A fitted model's guesses for known or invented materials (not calculations)

crystal & space group & system & method & remark & result \\
\hline
amorphous Al90Hf10 oxynitride with 50% N & - & - & ML-r2SCAN with HSE06's shift & a learned potential made the glass; this method failed a lab check & estimated Tauc optical gap 4.2 eV \\
Hf2Zr2VHgO & P1 & - & ML-r²SCAN & without LO-TO splitting & highest optical phonon frequency at Γ 431 1/cm \\
AlGeSbO6 & Pbca & (0 1 0) facet, from the bulk band edges & ML-HSE06 & - & ionization potential 9.6 eV \\
ScNbO4 & C2/m & Ca on Sc's site, in the growth that favours it most & ML-r2SCAN with HSE06 band edges & further charges may be stable & defect formation energy at mid-gap 1.1 eV \\
BaHgS2 & Pa-3 & (2 0 1) facet, from the bulk band edges & ML-HSE06 & - & ionization potential 5.7 eV \\
Si0.94B0.06O0.985N0.657 glass & - & - & ML-r2SCAN+rVV10 & a learned potential made the glass & ρ 2.6 g/cc \\
Co5In4Pt & P4/mmm & - & ML-r2SCAN, quasi-harmonic to first order & - & r²SCAN orientation-averaged coefficient of linear thermal expansion at 300 K 15 ppm/°C \\
Pnma BaCu2Se2 (001) with an I-42m Ag2BaGeS4 (001) overlayer & - & - & ML-r2SCAN+rVV10 & this method failed a lab check & ideal work of separation (W_sep) 0.9 J/m2 \\
RhTe2/ZnS (001) Schottky contact & - & - & ML-r2SCAN with HSE06 band edges & this method failed a lab check & Schottky barrier to the conduction band 2.0 eV \\
Pt2ZrO6 & Pmn21 & - & ML-r²SCAN & - & isotropic average of the lattice thermal conductivity tensor at 300 K without isotopic disorder (phonon Boltzmann equation, r2SCAN meta-GGA) 26 W/m·K \\
Al6BIr18C2 & Pnn2 & (011) surface & ML-r²SCAN & - & WF 5.0 eV \\
Sb23Sn30Te33S14 glass & - & - & ML-r2SCAN+rVV10 & a learned potential made the glass & ρ 5.7 g/cc \\
Pa2WC & P63/mmc & (10-10) facet & ML-r²SCAN & - & WF 3.0 eV \\
CaCo2SnGe & P-3m1 & - & ML-r²SCAN & - & estimated bandgap 0.0 eV \\
BaCa3Hf4O12 & I4mm & oxygen vacancy diffusion, ion charge: -2, path: the easiest & ML-HSE06 on a learned potential's paths & - & E_mig 0.6 eV \\
W5Ir2O12 & C2/m & neutral vacant oxygen site (Va_O), O-rich & ML-r2SCAN+rVV10 & - & formation enthalpy 4.6 eV \\
La6MgAg5 & Immm & (0 0 1) facet & ML-r²SCAN & - & WF 2.9 eV \\
CoAl (110)/GaN (11−20) (wurtzite type) & - & - & ML-r2SCAN+rVV10 & this method failed a lab check & separation work 2.1 J/m2 \\
34.2Nb2O5-55ZrO2-10.7HfO2 glass (mol%) & - & - & ML-r2SCAN+rVV10 & a learned potential made the glass & ρ 5.2 g/cc \\
Ge36Se43Te21 glass & - & - & ML-r2SCAN+rVV10 & a learned potential made the glass & energy of formation ΔEf -0.1 eV per atom \\
Sr2Mn4N7 & Pbca & (0 1 0) facet & ML-RPBE & - & energy of nitrogen adsorption with the revised Perdew–Burke–Ernzerhof (RPBE) functional 0.7 eV \\
Pt (111)/NbC (110) (rock salt type) & - & - & ML-r2SCAN+rVV10 & this method failed a lab check & separation work 4.6 J/m2 \\
ZrNb2O5 & P63mc & - & ML-r²SCAN & without LO-TO splitting & highest optical phonon frequency at Γ 729 1/cm \\
Al12Si3Se4S8 & P63mc & - & ML-r²SCAN & - & direction-averaged coefficient of linear thermal expansion (CLTE) at 300 K 6 ppm/°C \\